Machine-learning estimates, not calculations

Task: estimate the ML-predicted r²SCAN+rVV10 result for Pnma ScAlO3(100) on P21/c La2SiO5(10-1).
Answer: W$_{sep}$ 1.61 J m⁻²

Q: What does ML-predicted r²SCAN+rVV10 give for I4/mcm Mo2B(101) on P6/mmm HfB2(0001)?
A: The W$_{sep}$ is 5.43 J m⁻².

Q: What does ML-predicted r²SCAN+rVV10 give for a cubic LaZn(110)/orthorhombic ScSi(010) stack?
A: The W$_{sep}$ is 1.73 J m⁻².

Task: estimate the ML-predicted r²SCAN+rVV10 result for a hexagonal ScB$_2$(11$\bar{2}$0)/hexagonal Tm(10$\bar{1}$0) stack.
Answer: W$_{sep}$ 3.86 J m⁻²

Q: What does ML-predicted r²SCAN+rVV10 give for Pnma Sr2Sn(100) on I4/mmm Ba4Sb2O(001)?
A: The W$_{sep}$ is 0.97 J m⁻².

Q: What does ML-predicted r²SCAN+rVV10 give for a cubic AuZn(100)/cubic Ge(100) stack (remark: this method failed a lab check: work of separation)?
A: The W$_{sep}$ is 1.98 J m⁻².

Task: estimate the ML-predicted r²SCAN+rVV10 result for a trigonal IrGe$_4$(0001)/cubic Mg$_2$Sn(111) stack (remark: this method failed a lab check: work of separation).
Answer: W$_{sep}$ 1.34 J m⁻²

Task: estimate the ML-predicted r²SCAN+rVV10 result for the interface between AgMg(110) and N-terminated ε-Fe2N-type Ta$_2$N($\bar{1}$2$\bar{1}$1) (remark: this method has passed no lab check, and failed one on pairs that react).
Answer: W$_{sep}$ 2.01 J m⁻²

Q: What does ML-predicted r²SCAN+rVV10 give for a cubic LaMg(110)/cubic TiIr$_3$(110) stack?
A: The W$_{sep}$ is 4.42 J m⁻².

Task: estimate the ML-predicted r²SCAN+rVV10 result for a hexagonal MgB$_2$(10$\bar{1}$1)/ε-ZnO$_2$H$_2$(010) stack (remark: this method failed a lab check: work of separation).
Answer: W$_{sep}$ 1.64 J m⁻²

Task: estimate the ML-predicted r²SCAN+rVV10 result for the interface between Tl(0001) and rutile-type RuO$_2$(100) (remark: this method has passed no lab check, and failed one on pairs that react).
Answer: W$_{sep}$ 1.15 J m⁻²

Task: estimate the ML-predicted r²SCAN+rVV10 result for the interface between TiAl(101) and Si$_3$N$_4$(10$\bar{1}$0) (β-silicon nitride type) (remark: this method failed its lab check).
Answer: W$_{sep}$ 3.05 J m⁻²

Task: estimate the ML-predicted r²SCAN+rVV10 result for a zircon-type HfSiO$_4$(100)/orthorhombic BaCeO$_3$(010) stack.
Answer: W$_{sep}$ 1.84 J m⁻²

Task: estimate the ML-predicted r²SCAN+rVV10 result for the interface between Rh(001) and matlockite-type LaOCl(001) (remark: this method failed a lab check: a work of adhesion's change between two substrates).
Answer: W$_{sep}$ 0.89 J m⁻²

Task: estimate the ML-predicted r²SCAN+rVV10 result for a cubic MgAu(110)/marcasite-type CuSe$_2$(101) stack.
Answer: W$_{sep}$ 1.24 J m⁻²

Q: What does ML-predicted r²SCAN+rVV10 give for a tetragonal Ti$_5$Te$_4$(110)/orthorhombic ZrGe$_2$(010) stack?
A: The W$_{sep}$ is 1.25 J m⁻².

Q: What does ML-predicted r²SCAN+rVV10 give for the interface between Rh(111) and scheelite-type HfGeO$_4$(001) (remark: this method failed a lab check: a work of adhesion's change between two substrates)?
A: The W$_{sep}$ is 1.28 J m⁻².

Q: What does ML-predicted r²SCAN+rVV10 give for Cmcm YGe(010) on Pnma Sr2Sn(100) (remark: this method failed a lab check: work of separation)?
A: The W$_{sep}$ is 0.9 J m⁻².

Q: What does ML-predicted r²SCAN+rVV10 give for Pm-3n V3Sb(111) on Fm-3m Mg2Si(111) (remark: this method failed a lab check: work of separation)?
A: The W$_{sep}$ is 2.05 J m⁻².

Task: estimate the ML-predicted r²SCAN+rVV10 result for an AuCu3-type TmIn$_3$(100)/orthorhombic YF$_3$(010) stack (remark: this method failed a lab check: work of separation).
Answer: W$_{sep}$ 0.62 J m⁻²

Q: What does ML-predicted r²SCAN+rVV10 give for a L12 Ni$_3$Si(100)/face-centered cubic Ag(100) stack?
A: The W$_{sep}$ is 2.99 J m⁻².

Q: What does ML-predicted r²SCAN+rVV10 give for a Td-WTe$_2$(001)/cubic YZn(110) stack?
A: The W$_{sep}$ is 1.24 J m⁻².

Q: What does ML-predicted r²SCAN+rVV10 give for a L12 Ni$_3$Si(100)/η′-Cu$_6$Sn$_5$(100) stack?
A: The W$_{sep}$ is 3.46 J m⁻².

Q: What does ML-predicted r²SCAN+rVV10 give for a cubic NiAl(110)/rhombohedral NaTmS$_2$(10$\bar{1}$4) stack (remark: this method failed a lab check: work of separation)?
A: The W$_{sep}$ is 1 J m⁻².